Q: What does ML-r²SCAN give for Zr4IrZn3 (#123)?
A: The Drude plasma frequency is 2.72 eV.